Estimated by a model fitted to DFT

| formula | space group | case | functional | result |
|---|---|---|---|---|
| anatase TiO2 | I41/amd | vacant Ti site in the first coordination shell of the Ti monovacancy | ML-estimated HSE06 | complex binding energy, v_Ti(-4) + v_Ti(-4) → v_Ti–v_Ti(-8) -0.94 eV |
| wurtzite GaN | - | Mn atom occupying a Ga site paired with a Mn atom at an interstitial site | estimated HSE06 | energy lowering upon pairing, Mn_Ga(0) + Mn_i(+2) → Mn_Ga–Mn_i(+2) 1.51 eV |
| crystalline InGaZnO4, with Ga and Zn ordered in rows | - | Mn_In-Ta_Zn pair | ML-predicted HSE06 | binding energy (positive if they attract) (Mn_In(+1) + Ta_Zn(+3) → Mn_In–Ta_Zn(+4)) -0.66 eV |
| zinc-blende SiGe | - | defect pair of a vanadium atom occupying a germanium lattice site and an oxygen interstitial defect, an ordered alloy | surrogate HSE06 | binding energy Eb (positive = bound) for EF at the CBM 0.6 eV |
| wurtzite ZnO | - | P on Zn's site next to Y on Zn's site | ML-estimated HSE06 | binding energy with the Fermi level at the conduction band's bottom -0.12 eV |
| tetragonal GeO2 | - | zinc replacing a germanium atom beside phosphorus in place of one oxygen atom | ML-HSE06 | pair binding energy (P_O(+3) + Zn_Ge(-2) → P_O–Zn_Ge(+1)) 3.52 eV |
| zinc-blende ZnS | - | F interstitial with substitutional F on the S site as its nearest neighbour | ML-predicted HSE06 | complex binding energy with E_F at mid-gap 1.5 eV |
| baddeleyite (ZrO2) | - | iron on the zirconium site paired with an extra, interstitial potassium atom | estimated HSE06 | binding energy associated with Fe_Zr(-1) + K_i(+1) → Fe_Zr–K_i(0) 0.68 eV |
| zinc-blende GaAs | - | fluorine substituting for arsenic next to selenium substituting for arsenic | surrogate HSE06 | binding energy associated with F_As(0) + Se_As(+1) → F_As–Se_As(+1) 0.48 eV |
| diamond | - | Si_C-Na_i complex | estimated HSE06 | binding energy (positive if they attract) (between neutral defects) -0.18 eV |
| 2H-AlN | - | Te occupying one N site and C at a site normally held by N on neighbouring sites | ML-estimated HSE06 | neutral-state association energy 4.41 eV |
| α-quartz SiO2 | - | F_O-Nb_Si complex | ML-estimated HSE06 | complex binding energy, F_O(+1) + Nb_Si(0) → F_O–Nb_Si(+1) 0.95 eV |